## Ba2AgRuO6 (C2/m, monoclinic)
ML-r2SCAN meta-GGA results
atomisation energy per atom: 4.75 eV per atom